Cs2MgIn (P42/m), (110) surface | ML-DFT (r2SCAN) | surface formation energy 0.15 J m-2